ML estimates for real and hypothetical materials.

When a dilute solid solution of phosphorus in Ir in Fm-3m is calculated with ML-r²SCAN, the heat of solution from its element is 1.24 eV. When V2K6O7 (10-2) in P21/c is calculated with ML-r2SCAN+U, the ionization energy is 1.60 eV. When In4Cr2Tl3F21 in Immm is calculated with ML-r2SCAN+rVV10, the mean electron mass is 1.82 m_e. When the junction between AlSb0.8125As0.1875 and Ga0.875Al0.125Sb, strained to AlP0.0625Sb0.9375 (001) is calculated with ML-HSE06 with spin–orbit coupling (remark: this method failed a lab check), the electron barrier from the first layer into the second is -0.27 eV. We ran ML-r²SCAN on Ag2IrLa8 (100) in C2/m and found that its work function is 2.68 eV. We ran ML-r2SCAN+rVV10 with HSE06 band edges on Pt3Sn(111) on LaScO3(100) and found that its electron barrier is 3.02 eV. We ran ML-r2SCAN, quasi-harmonic to first order on Y3Ga3Si in Im-3 and found that its mean linear thermal expansion at 300 K by r2SCAN is 11.9 10⁻⁶/K. When CoI4O12 in P21 is calculated with ML-r2SCAN+U (remark: without LO-TO splitting), the top optical phonon is 841 cm-1. When the (112) surface of Si2GePb3O12 in P-4m2 is calculated with ML-r²SCAN, the ionization energy is 7.48 eV. When CsLaSe2 in R-3m is calculated with ML-r²SCAN, the shear modulus is 18.7 GPa. When KVO4H2 in C2221 is calculated with ML-r²SCAN, the mean electron mass is 6.9 m_e. When TcCrSeS in P-42m is calculated with ML-r²SCAN, the plasma frequency is 2.60 eV. When ScGa3B4O12 in P21/c is calculated with ML-r2SCAN+rVV10, the shear modulus is 96 GPa. We ran ML-HSE06 with spin–orbit coupling on In0.5Ga0.5As0.5Sb0.5/InAs0.8125P0.1875 on GaSb(001) (remark: this method failed a lab check) and found that its hole barrier from the first layer into the second is 0.38 eV. When the (210) surface of K2NaTlBr4 in P2/m is calculated with ML-r²SCAN, the ionization energy is 5.73 eV. We ran ML-r²SCAN on the NbPd3/Si(110) metal-semiconductor junction and found that its interface energy is -0.12 J/m².